Surrogate-model predictions

estimated r²SCAN+rVV10 gives Fm-3m Pb(100) on Pnma GeS(001) (remark: this method failed a lab check: work of separation) a W_sep of 0.44 J m⁻².

estimated r²SCAN+rVV10 predicts that trigonal Ti2O(0001) on top of ε-Ni3N(0001) has a W_sep of 6.35 J m⁻².

estimated r²SCAN+rVV10 predicts that D0a Cu3Al(021) on top of SiO2(101) (P41212) (remark: this method failed a lab check: work of separation) has a W_sep of 2.09 J m⁻².

estimated r²SCAN+rVV10 gives hexagonal YSi2(11-20) on top of cubic FeRh(100) a W_sep of 3.1 J m⁻².

estimated r²SCAN+rVV10 gives bct In(001) on top of cubic HoTe(100) a W_sep of 1 J m⁻².

estimated r²SCAN+rVV10 gives cubic TbHg(110) on top of tetragonal AgLaOS(001) (remark: this method failed a lab check: work of separation) a W_sep of 2.06 J m⁻².

estimated r²SCAN+rVV10 gives a Hf(0001) coating on BaO-terminated cubic perovskite-type BaTiO3(001) (remark: this method failed a lab check: a work of adhesion's change between two substrates) a W_sep of 1.41 J m⁻².

estimated r²SCAN+rVV10 predicts that orthorhombic Mo2C(010) on top of MgCu2-type HfMo2(111) has a W_sep of 5.34 J m⁻².

estimated r²SCAN+rVV10 predicts that I41md NbP(001) on Cmcm La3TaO7(100) (remark: this method failed a lab check: work of separation) has a W_sep of 1.86 J m⁻².

estimated r²SCAN+rVV10 gives cubic LaMg2(100) on top of hexagonal AuSn(10-11) a W_sep of 2.76 J m⁻².

estimated r²SCAN+rVV10 predicts that tetragonal Ti5Si4(101) on top of hexagonal TiB2(10-12) has a W_sep of 4.14 J m⁻².

estimated r²SCAN+rVV10 gives Pm-3m Cu3Au(100) on Cmcm SrSn(001) a W_sep of 1.87 J m⁻².

estimated r²SCAN+rVV10 gives orthorhombic BaI2(001) on top of rhombohedral MgAl2Se4(0001) a W_sep of 0.18 J m⁻².

estimated r²SCAN+rVV10 predicts that cubic Mo3Ge(111) on top of hexagonal SrIn2P2(0001) (remark: this method failed a lab check: work of separation) has a W_sep of 3.15 J m⁻².

estimated r²SCAN+rVV10 gives tetragonal MnGa(001) on top of C49 ZrSi2(010) a W_sep of 3.69 J m⁻².

estimated r²SCAN+rVV10 predicts that CuAu(101) on TaN-ended Ta2N(11−21) (ε-Fe2N structure) (remark: this method has passed no lab check, and failed one on pairs that react) has a W_sep of 3.14 J m⁻².